These calculated values have been blurred a little, so none is exact

approximate HSE06 gives Sc replacing Hf (Sc(Hf)) in monoclinic hafnium(IV) oxide an acceptor ionization energy (-1/0) of 0.73 eV.
approximate HSE06 predicts that an As–vacancy defect pair (As(Si)–V(Si)) in quartz (silicon(IV) oxide) in P3_221 (remark: As_Si–v_Si(-3) may not be converged; As_Si–v_Si(-5) can rearrange into a lower defect; the host may rearrange around As_Si–v_Si(-5); As_Si–v_Si(-5) may not be converged) has a transition level (-5/-3) above Ev of 6.99 eV.
approximate HSE06 predicts that a F–vacancy defect pair (F(O)–V(N)) in sinoite (disilicon dinitride oxide) (remark: F_O–v_N can rearrange into a lower defect) has a double acceptor level (-2/-1) above Ev of 4.59 eV.